Approximate values: calculated results with some random noise added.

For the ΔEm ([0 0 1] direction) for Siᵢ migration in rutile germanium oxide (P4₂/mnm, No. 136, q = +4), the approximate r²SCAN value is 0.80 eV.
The approximate HSE data give the migration barrier in the (1 1 1) plane for Sᵢ migration in rock-salt magnesia (Fm3̄m, No. 225, q = +2) as about 0.9 eV.
If you need the 3D migration energy barrier Em for Hᵢ migration in rock-salt tantalum monocarbide (Fm3̄m, No. 225), approximate r²SCAN gives about 0.05 eV.
Q: What is the approximate HSE ΔEm ([0 0 1] direction) for Nb migration by the vacancy mechanism in ZrO2 (P21/c, monoclinic, on Zr's site, paired with a vacancy of Zr, charge -3)? A: 3.78 eV.
Approximate r²SCAN | F migration by the interstitial mechanism in GaSb (F-43m, zinc-blende, charge -1) | 3D migration energy barrier Em | about 0.24 eV
